Machine-learning estimates, not calculations

With ML-predicted HSE06, we obtain for the Sr_Hf substitutional defect adjacent to Al substituting for Hf in monoclinic HfO2 a binding energy (positive if they attract) (Al_Hf(-1) + Sr_Hf(0) → Al_Hf–Sr_Hf(-1)) of 1.77 eV.

With ML-predicted HSE06, we obtain for Zr on the Y sublattice immediately neighbouring the C interstitial in cubic Y2O3 a charge-conserving binding energy for Zr_Y(+1) + C_i(+2) → Zr_Y–C_i(+3) of -0.02 eV.

Calculations on Re at a Zr site beside a Mg atom occupying a Zr site in monoclinic ZrO2 with surrogate HSE06 yield a binding energy (positive if they attract) (between neutral defects) of 4.76 eV.

Calculations on the Cu_In-H_i complex in bixbyite In2O3 (Ia-3) with ML-estimated HSE06 yield a E_B (neutral) of 2.3 eV.

Calculations on substitutional S on the N site and the N vacancy side by side in wurtzite GaN (P63mc) with estimated HSE06 yield a reaction energy gain for S_N(+1) + v_N(-1) → S_N–v_N(0) of 1.03 eV.

Calculations on a complex of selenium in place of one nitrogen atom and a Ti_B substitution in hexagonal BN with ML-predicted HSE06 yield a charge-neutral pair binding energy of 2.69 eV.

Calculations on a complex of the Sn-on-C substitution and Al at a site normally held by Si at nearest-neighbour separation in 4H-SiC (P63mc) with ML-estimated HSE06 yield a pair binding energy at total charge 0 of 0.86 eV.

With ML-HSE06, we obtain for the C_S-Si_S complex in zinc-blende ZnS a charge-neutral pair binding energy of 1.56 eV.